| Formula | Symmetry | Case | Theory | Energy to exchange two nearby atoms [eV] |
|---|---|---|---|---|
| Cu2ZnSiS4 | Pmn21 | Cu and Zn on each other's sites, charge: 0 | ML-r²SCAN | 0.24 |
| cubic InB$_7$Sb$_8$ | F$\bar{4}$3m | single B ↔ In site swap, charge: 0 | ML-r2SCAN+rVV10 | -0.01 |
| tetragonal CaPd$_5$As$_2$ (calcium palladium arsenide) | I4/mmm | single Pd ↔ As site swap, charge: 0 | ML-r²SCAN | 1.33 |
| orthorhombic Zn$_2$Sc$_2$O$_5$ (zinc scandium oxide) | Pnma | single Zn ↔ Sc site swap, charge: 0 | ML-r2SCAN+U | 0.68 |
| tetragonal Ca$_2$Pd$_4$CuSb$_3$ (calcium palladium copper antimonide) | P$\bar{4}$m2 | single Cu ↔ Pd site swap, charge: 0 | ML-r²SCAN | 0.16 |
| SrB2O4 | C2/m | Sr and B on each other's sites, charge: 0 | ML-r2SCAN+rVV10 | 5.57 |
| Ti3P-type Ta$_3$Si | - | single Ta ↔ Si site swap, charge: 0 | ML-r²SCAN | 3.75 |
| orthorhombic HfFe$_4$Si$_2$ (hafnium iron silicide) | Pnnm | single Hf ↔ Fe site swap, charge: 0 | ML-r²SCAN | 1.69 |
| Ti2AlN | R3m | Al and Ti on each other's sites, charge: 0 | ML-r²SCAN | 2.64 |
| monoclinic Cu-Al compound Cu$_6$Al$_5$ | Cm | single Cu ↔ Al site swap, charge: 0 | ML-r²SCAN | 0.30 |
| orthorhombic Ca$_2$BiAlO$_5$ (calcium bismuth aluminum oxide) | Ima2 | single Al ↔ Bi site swap, charge: 0 | ML-r2SCAN+U | 2.07 |
| orthorhombic strontium orthotitanate | Pbam | single Sr ↔ Ti site swap, charge: 0 | ML-r²SCAN | 1.98 |
| tetragonal Cr-Mn compound CrMn$_3$ | I4/mmm | single Mn ↔ Cr site swap, charge: 0 | ML-r²SCAN | 0.04 |
| orthorhombic Ca-Pd-Ag compound Ca$_4$Pd$_3$Ag | Pmm2 | single Ca ↔ Pd site swap, charge: 0 | ML-r²SCAN | 2.08 |
| tetragonal Mn-Ga compound Mn$_2$Ga$_5$ | P4/mbm | single Ga ↔ Mn site swap, charge: 0 | ML-r²SCAN | 1.55 |
| CaRhSi3 | I4mm | Rh and Si on each other's sites, charge: 0 | ML-r²SCAN | 0.84 |
| tetragonal Ca$_{14}$CoMnO$_{16}$ (calcium cobalt manganese oxide) | P4/mmm | single Ca ↔ Mn site swap, charge: 0 | ML-r2SCAN+U | -0.03 |
| cubic GdNb$_2$Ni$_2$P$_5$ (gadolinium niobium nickel phosphide) | Fm$\bar{3}$m | single Gd ↔ P site swap, charge: 0 | ML-r²SCAN | 4.05 |
| orthorhombic SrPt$_3$O$_6$ (strontium platinum oxide) | Cmmm | single Pt ↔ Sr site swap, charge: 0 | ML-r²SCAN | 3.76 |
| cubic CsNdTe$_2$ (cesium neodymium telluride) | Fd$\bar{3}$m | single Nd ↔ Te site swap, charge: 0 | ML-r2SCAN+rVV10 | 7.35 |
| monoclinic Ni$_4$V$_4$Al$_2$Nb$_2$Hf$_3$ | Pm | single Hf ↔ Nb site swap, charge: 0 | ML-r²SCAN | -0.15 |
| cubic Ag-Rh compound AgRh | Pm$\bar{3}$m | single Ag ↔ Rh site swap, charge: 0 | ML-r²SCAN | -0.02 |
| orthorhombic AuTaO$_4$ (gold tantalum oxide) | Cmmm | single Au ↔ Ta site swap, charge: 0 | ML-r²SCAN | 2.60 |
| rhombohedral TiSnO$_2$ (titanium tin oxide) | R$\bar{3}$m | single Sn ↔ Ti site swap, charge: 0 | ML-r2SCAN+U | 2.78 |
| Fe3Zn2Ge | P63/mmc | Zn and Fe on each other's sites, charge: 0 | ML-r²SCAN | 0.48 |
| orthorhombic Ag$_2$MgSnTe$_4$ (silver magnesium tin telluride) | Cmc2$_1$ | single Ag ↔ Mg site swap, charge: 0 | ML-r²SCAN | 0.09 |
| tetragonal ordered AlAs$_{0.5}$P$_{0.5}$ | P$\bar{4}$m2 | single P ↔ As site swap, charge: 0 | ML-r²SCAN | -0.08 |
| Sr6Ge2PSe3 | C2/m | Ge and Sr on each other's sites, charge: 0 | ML-r2SCAN+rVV10 | 4.71 |
| monoclinic Y-Mg-Ag compound YMg$_9$Ag$_3$ | C2/m | single Ag ↔ Y site swap, charge: 0 | ML-r²SCAN | 1.48 |
| Ti3NbC4 | Pm-3m | Nb and Ti on each other's sites, charge: 0 | ML-r²SCAN | 0.02 |
| tetragonal SnMg$_2$GeP$_4$ | I$\bar{4}$ | single Ge ↔ Sn site swap, charge: 0 | ML-r²SCAN | 0.11 |
| tetragonal Sr$_2$Rh$_3$ZnSe$_4$ (strontium rhodium zinc selenide) | P$\bar{4}$m2 | single Rh ↔ Zn site swap, charge: 0 | ML-r²SCAN | 0.55 |